Machine-learning estimates, not calculations

Compound  Method  Remark  Work of separation [J/m^2]
P2_12_12_1 Ag2GeO3 (001) with a Pm-3m ThTe (110) overlayer  ML-predicted r²SCAN+rVV10  this method failed a lab check: work of separation  2.5
P4/mmm TaRu(101) on R-3m AgScO2(11-20)  ML-predicted r²SCAN+rVV10  this method failed a lab check: work of separation  2.8
R-3m CuRhO2(10-14) on P42/mnm MgF2(110)  ML-predicted r²SCAN+rVV10  -  1.2
I4/mmm Ca4Sb2O (001) with a P4_2/nmc HgI2 (001) overlayer  ML-predicted r²SCAN+rVV10  -  0.4
P63/mmc Re(0001) on P4/mcc NbTe4(111)  ML-predicted r²SCAN+rVV10  -  2.3
C2/m Ti8Se3 (20-1) with a P6_3/mmc MnSb (10-10) overlayer  ML-predicted r²SCAN+rVV10  -  2.8
I4/mmm Pt2Si (100) with a P4/mmm BaNb4O6 (001) overlayer  ML-predicted r²SCAN+rVV10  -  1.3
R3m BaTiO3 (11-20) with a R-3m RbLuS2 (10-14) overlayer  ML-predicted r²SCAN+rVV10  -  1
R-3c LaCuO3(10-14) on Fm-3m ZrB12(110)  ML-predicted r²SCAN+rVV10  -  4.5
P6_3/mmc Co (10-11) with an I4/mmm ZrH2 (101) overlayer  ML-predicted r²SCAN+rVV10  -  3.1
I4/mmm K2MgH4(001) on P63/mmc Al5C3N(0001)  ML-predicted r²SCAN+rVV10  -  0.4
P6_3/mmc Re (10-11) with an I4_1md NbAs (001) overlayer  ML-predicted r²SCAN+rVV10  -  5.1
P4/mmm CuAu(101) on Pbcn FeAl3Si2(100)  ML-predicted r²SCAN+rVV10  -  2.7
P-3m1 TiTe2(0001) on P42/mnm ZnF2(100)  ML-predicted r²SCAN+rVV10  this method failed a lab check: work of separation  0.3
P63/mmc NiSb(10-10) on P-3m1 SiTe2(0001)  ML-predicted r²SCAN+rVV10  -  0.4
R-3 Ba2BiSbO6 (0001) with a P6_3mc AlN (0001)A overlayer  ML-predicted r²SCAN+rVV10  -  2.5
P4/mmm PdHg (110) with a Pnma Pt3Ge2 (001) overlayer  ML-predicted r²SCAN+rVV10  -  1.7
Sb(0001) on TiSi2(010) (C54 structure)  ML-predicted r²SCAN+rVV10  this method has passed no lab check, and failed one on pairs that react  1
C2/m Ga4GeO8 (001) with a Fd-3m NdMg2 (100) overlayer  ML-predicted r²SCAN+rVV10  this method failed a lab check: work of separation  2.9
Pbam PbZrO3 (100) with a Pnma Sb2Se3 (100) overlayer  ML-predicted r²SCAN+rVV10  -  0.5
R-3c LaCuO3 (11-20) with a Pnma Cr3C (011) overlayer  ML-predicted r²SCAN+rVV10  -  5.5
P-3m1 MgBr2(0001) on I4/mcm AgAuF4(112)  ML-predicted r²SCAN+rVV10  -  0.2
F-43m InAs (100) with a P6/mmm TaB2 (10-12) overlayer  ML-predicted r²SCAN+rVV10  this method failed a lab check: work of separation  2.6
P2_1/c Ag2SiS3 (001) with a Pm-3m Ti3AlN (100) overlayer  ML-predicted r²SCAN+rVV10  this method failed a lab check: work of separation  1.6